According to ML-r2SCAN, a (21-30)-oriented surface of YAgGe (P-62m) has a work function φ of 3.7 eV.

At the ML-r2SCAN level, a (10-10)-oriented surface of BaPdIn (P-62m) shows a work function φ of 2.2 eV.

At the ML-r2SCAN level, a (0001)-oriented surface of Ag2Zn3 (P-3m1) shows a work function φ of 4.2 eV.

At the ML-r2SCAN level, a (100)-oriented surface of Nb3Zn4 (Immm) shows a work function φ of 4.3 eV.

At the ML-r2SCAN+rVV10 level, a (111)-oriented surface of BaSnBi2 (Pmmn) shows a work function φ of 3.7 eV.

According to ML-r2SCAN, a (001)-oriented surface of Y2Cd6Ag (Cmcm) has a work function φ of 3.9 eV.

At the ML-r2SCAN level, the (111) surface of ZrSbP (C2/m) shows a work function φ of 4.4 eV.

At the ML-r2SCAN level, a (10-1)-oriented surface of Ba2InPbP (P21/m) shows a work function φ of 3.0 eV.

According to ML-r2SCAN, a (110)-oriented surface of Ga3Pd3Au2 (Pmmm) has a work function φ of 4.7 eV.

At the ML-r2SCAN level, a (001)-oriented surface of Sr5Ca2Ga4Cu6 (Cmcm) shows a work function φ of 2.8 eV.

According to ML-r2SCAN, the (11-20) surface of Mo3Fe8Ir (P3m1) has a work function φ of 4.2 eV.

According to ML-r2SCAN, a (010)-oriented surface of Ca2Eu2Al2N (Cm) has a work function φ of 2.8 eV.